cobalt thiogallate (#82) by ML-r2SCAN+rVV10 -> hole effective mass 3.04 m_e